Machine-learning estimates, not calculations

With surrogate DFT-HSE06, we obtain for the complex formed by Be in an interstitial position and H in an interstitial position in monoclinic HfO2 [P21/c] a pair binding energy ((Be_i-H_i)[3+] formed from Be_i[2+] + H_i[+], positive = bound) of -0.31 eV.

With ML-DFT-HSE06, we obtain for the complex formed by a substitutional Ta impurity at the Al site and interstitial O in α-Al2O3 a pair binding energy (neutral defects, positive = bound) of 5.42 eV.

With ML-predicted DFT-r2SCAN, we obtain for As migration by the vacancy mechanism in SiC [P63mc] (4H, on Si's site, paired with a vacancy of Si, charge 0) a migration barrier of 4.61 eV.